GaNaRb<sub>2</sub>As<sub>2</sub> [Ibam], (101)-oriented surface, from the bulk band edges / ML-HSE06 / ionization energy: 3.47 eV
Mo<sub>2</sub>TiZrH<sub>4</sub>S<sub>4</sub> [P2/m] / ML-r²SCAN+rVV10 / estimated band gap: 0.00 eV
Si(111) covered by NiP<sub>3</sub>, with N segregated at the interface / ML-r²SCAN with HSE06 band edges (remark: this method failed a lab check) / electron barrier: 0.36 eV
Y2Ni3Zn [R-3m], (02-21) surface / ML-r²SCAN / work function: 3.33 eV
calcium silicon nitride [Pna2<sub>1</sub>], temperature: 300 / ML-r²SCAN / mean lattice thermal conductivity with one isotope of each element at 300 K by the Boltzmann equation in r2SCAN: 8.8 W/(m K)
V<sub>4</sub>Ti<sub>9</sub>Li<sub>5</sub>B<sub>3</sub>N<sub>15</sub> [Cmcm], (310)-oriented surface / ML-RPBE / adsorption energy of H by RPBE: -0.61 eV
crystalline Al3Ag on amorphous ZrO2 with 2 O/nm² between them / ML-r²SCAN (remark: a learned potential made the glass; this method failed a lab check) / effective work function: 3.54 eV
Ga<sub>8</sub>Ni<sub>3</sub>Ag<sub>3</sub> [Immm] / ML-r²SCAN / formation energy: -0.14 eV/atom